| Crystal | Symmetry | System | Functional | Ionization energy [eV] |
|---|---|---|---|---|
| α-LiAlSi₂O₆ | - | (021) surface, from the bulk band edges | ML-DFT-HSE06 | 9.40 |
| CaCo₂Mn₂O₈ | Imm2 | (123) surface, from the bulk band edges | ML-r²SCAN+U | 6.46 |
| UTl₅Cr₂H₈F₂₅ | P2₁/m | (121̄) surface, from the bulk band edges | ML-r²SCAN+U | 7.65 |
| AgMg₂GaTe₄ | I4̄2m | (101) surface, from the bulk band edges | ML-r²SCAN+rVV10 | 5.59 |
| gadolinium metaborate | Cc | (010) surface, from the bulk band edges | ML-DFT-HSE06 | 8.56 |
| BGaAs₂ | I4̄2d | (110) surface, from the bulk band edges | ML-r²SCAN+rVV10 | 4.98 |
| Be₂Ge₂SbP₃ | C2 | (001) surface, from the bulk band edges | ML-DFT-HSE06 | 4.79 |
| GaBSb₂O₈ | P2/m | (001) surface, from the bulk band edges | ML-DFT-HSE06 | 9.23 |
| La2O3 | Pnma | (101) surface, from the bulk band edges | ML-DFT-r2SCAN | 4.77 |
| Sr₅MnTc₂As₂SeO₉ | P1̄ | (11̄1) surface, from the bulk band edges | ML-r²SCAN+rVV10 | 3.63 |
| Ca₃AsN | Pnma | (121) surface, from the bulk band edges | ML-DFT-HSE06 | 2.07 |
| monoclinic lanthanum nickel manganese oxide | - | (101̄) surface, from the bulk band edges | ML-r²SCAN+U | 5.79 |